Bi2Se3(0001)/ScF3(110) / ML-r2SCAN+rVV10 with HSE06 band edges / valence band offset (Bi2Se3 relative to ScF3): 6.0 eV
RbF(100)/CaI2(0001) / ML-r2SCAN+rVV10 with HSE06 band edges / valence band offset (RbF relative to CaI2): -0.6 eV
ZnIn2Te4(100)/As2Se3(010) / ML-r2SCAN+rVV10 with HSE06 band edges / valence band offset (ZnIn2Te4 relative to As2Se3): -0.1 eV
Ar(111)/rhombohedral Al2O3(0001) / ML-r2SCAN+rVV10 with HSE06 band edges / valence band offset (Ar relative to Al2O3): -4.0 eV
Pnma GeS(100) on Fd-3m Ge(100) / ML-r2SCAN+rVV10 with HSE06 band edges / valence band offset (GeS relative to Ge): -1.0 eV
KNbO3(100)/CdP2(100) / ML-r2SCAN+rVV10 with HSE06 band edges / valence band offset (KNbO3 relative to CdP2): -2.5 eV
P-3m1 HfS2(0001) on R-3m KErS2(0001) / ML-r2SCAN+rVV10 with HSE06 band edges (remark: 4f levels left out) / valence band offset (HfS2 relative to KErS2): -1.3 eV
P63mc PbI2(0001) [4H polytype] on P63mc GaAs(0001)A / ML-r2SCAN+rVV10 with HSE06 band edges / valence band offset (PbI2 relative to GaAs): -1.9 eV
CaBr2(010)/B(01-12) / ML-r2SCAN+rVV10 with HSE06 band edges / valence band offset (CaBr2 relative to B): -2.7 eV
CsAu(100)/Rb2PtC2(10-10) / ML-r2SCAN+rVV10 with HSE06 band edges / valence band offset (CsAu relative to Rb2PtC2): -0.8 eV
AgInO2(01-12)/CuGaSe2(110), coincidence cell 2 / ML-r2SCAN+rVV10 with HSE06 band edges / valence band offset (AgInO2 relative to CuGaSe2): -1.1 eV
P42/mnm MgF2(100) on P4/nmm ThOSe(001) / ML-r2SCAN+rVV10 with HSE06 band edges / valence band offset (MgF2 relative to ThOSe): -5.3 eV
tetragonal HfO2(001)/GaAs(100), coincidence cell 2 / ML-r2SCAN+rVV10 with HSE06 band edges / valence band offset (HfO2 relative to GaAs): -4.6 eV
ThCl4(100)/YCuS2(100) / ML-r2SCAN+rVV10 with HSE06 band edges / valence band offset (ThCl4 relative to YCuS2): -2.4 eV
P(010)/Cs2HgO2(001) / ML-r2SCAN+rVV10 with HSE06 band edges / valence band offset (P relative to Cs2HgO2): 0.5 eV
BaMg2As2(0001)/FeAs2(101), coincidence cell 3 / ML-r2SCAN+rVV10 with HSE06 band edges / valence band offset (BaMg2As2 relative to FeAs2): -0.3 eV